Estimates, from a fitted model

# ML-estimated highest phonon frequency ω_max [wavenumbers]
CoPSe3: 500
TlAuSe5: 260
Ca0.93Sr0.07IrO3: 670
Co2NiNb4S12: 430
EuO6: 1300
Cs2CuSiO4: 1000
NaBrF4: 560
Au3SeS3Cl: 410
InP0.4Sb0.6: 310
Ti0.6Ge0.4O2: 850
PFeWO7 (P-1, #2): 1300
NiZrF6: 650
Zr2ScPd2N7: 850
FeSiSI7Br4: 460
Ge0.75N0.25: 550
Ni2As0.2P1.8O7: 1200
Cs3CoO4: 770
C0.94Ru0.06: 1500
CaRu2Au2: 250
PdMnSi2: 410
BaSe4O13: 1000
ErSeBr: 210
Dy3WCl3O6: 780
SrLaPO5 (P3121, #152): 990
Mg2ZnSi2O7: 1000
Li4Sm2Te2SeO8: 710
Ba3RhN3: 750
PCCl: 1600
BaO8P2Sr2: 1100
Rb2NaMn3V4ClO14: 940
VCoAs: 330
Ca2ZnO3: 600